Rough figures, taken from calculations and perturbed at random.

The approximate HSE06 number for the migration barrier (in all three dimensions) of Au interstitial migration in cubic AlAs (aluminium arsenide) (F-43m, zinc-blende, -1 charge state) is about 1.06 eV.
Approximate r²SCAN predicts the migration barrier (within the (-1 0 2) plane) for In interstitial migration in monoclinic HfO2 (hafnium(IV) oxide) (P21/c, monoclinic, +3 charge state) to be about 2.4 eV.
With the approximate HSE06 functional, the migration barrier (within the (0 0 1) plane) for Sn interstitial migration in hexagonal WS2 (tungsten(IV) sulfide) (P63/mmc, bulk 2H, +2 charge state) (remark: r2SCAN's barrier changed by -0.31 eV from the smaller supercell to the larger, so it may not be converged in the cell's size) works out to 1.5 eV.
Within the approximate r²SCAN approximation, the migration barrier (along [0 1 0]) for K interstitial migration in monoclinic Ga2O3 (gallium sesquioxide) (C2/m, β-phase, +1 charge state) takes the value 1.1 eV.
In the approximate HSE06 description of Sb interstitial migration in hexagonal BeO (beryllium monoxide) (P63mc, wurtzite, -1 charge state), the migration barrier (within the (0 0 1) plane) is 1.41 eV.
Next is Fe migration by the interstitial mechanism in ZrSiO4 (I41/amd, zircon-type, charge +3, unpaired electrons: 5), where approximate r²SCAN puts the migration barrier (along [0 0 1]) at 0.5 eV.
The approximate HSE06 prediction for the migration barrier (along [0 0 1]) of H interstitial migration in tetragonal ZrSiO4 (zirconium(IV) silicate) (I41/amd, zircon-type, +1 charge state) is about 0.7 eV.
